Approximate values from a learned model for possibly hypothetical materials (not calculations)

[ML-r2SCAN meta-GGA] BaScSi2 (space group Amm2): elastic stiffness constant C44 = 33.4 GPa
[ML-r2SCAN meta-GGA] SrSc2O4 (space group Cmcm): elastic stiffness constant C44 = 77.0 GPa
[ML-r2SCAN meta-GGA] Rh2IrAl (space group Pm-3): elastic stiffness constant C44 = 159.5 GPa
[ML-r2SCAN meta-GGA] Ca3Zn8Ni3Pt4 (space group I41/a): elastic stiffness constant C44 = 40.7 GPa
[ML-r2SCAN meta-GGA] BaSr5Pd3Cl3 (space group P2): elastic stiffness constant C44 = 16.2 GPa
[ML-r2SCAN meta-GGA] SrCr2Cu2Ni (space group P6/mmm): elastic stiffness constant C44 = 39.5 GPa
[ML-r²SCAN+rVV10] C10H9CaNO8 (space group P-1): elastic stiffness constant C44 = 12.8 GPa
[ML-r2SCAN meta-GGA] Y6Pd5Zn (space group Cmmm): elastic stiffness constant C44 = 31.4 GPa
[ML-r2SCAN meta-GGA] SrNi2P2 (space group I4/mmm): elastic stiffness constant C44 = 47.4 GPa
[ML-r2SCAN meta-GGA] Ca2Ni3Sn (space group R-3m): elastic stiffness constant C44 = 36.9 GPa
[ML-r2SCAN meta-GGA] Ca2PdAg3 (space group Cm): elastic stiffness constant C44 = 22.3 GPa
[ML-r2SCAN meta-GGA] Sr2ZnCuO5 (space group Cmc21): elastic stiffness constant C44 = 31.5 GPa
[ML-r2SCAN meta-GGA] NbPd5Ge (space group P4/mmm): elastic stiffness constant C44 = 61.6 GPa
[ML-r2SCAN meta-GGA] Cu2MgSiTe3S (space group Cm): elastic stiffness constant C44 = 34.0 GPa
[ML-r2SCAN meta-GGA] Y3LiGa12 (space group P4/mmm): elastic stiffness constant C44 = 38.7 GPa
[ML-r2SCAN meta-GGA] LaNbZn2Al (space group Imm2): elastic stiffness constant C44 = 47.8 GPa
[ML-r2SCAN meta-GGA] SbRh4Cu3 (space group I4/mmm): elastic stiffness constant C44 = 105.8 GPa
[ML-r2SCAN meta-GGA] Nb2PdV (space group P4/mmm): elastic stiffness constant C44 = 51.4 GPa
[ML-r2SCAN meta-GGA] Y2Ni3Pb5 (space group Ibam): elastic stiffness constant C44 = 22.4 GPa
[ML-r²SCAN+rVV10] Ni2SiAsTe2 (space group P-4m2): elastic stiffness constant C44 = 20.1 GPa
[ML-r2SCAN meta-GGA] As3Na3RhZnAu (space group P-6): elastic stiffness constant C44 = 19.1 GPa
[ML-r2SCAN meta-GGA] La8ZrGa6Ni2 (space group F-43m): elastic stiffness constant C44 = 25.7 GPa
[ML-r²SCAN+rVV10] BaSrEu3NbTl2Ga (space group R3m): elastic stiffness constant C44 = 16.6 GPa
[ML-r2SCAN meta-GGA] Ca2Sc2Sb2O (space group I4/mmm): elastic stiffness constant C44 = 31.1 GPa